Machine-learning estimates, not calculations

With ML-estimated HSE06, we obtain for Re on Zr's site next to Ti on Hf's site in HfZrO4 in Pc (an ordered alloy) a pair binding energy ((Re_{Zr}–Ti_{Hf})^{-1} formed from Re_{Zr}^{0} + Ti_{Hf}^{-1}, positive if bound) of 0.15 eV.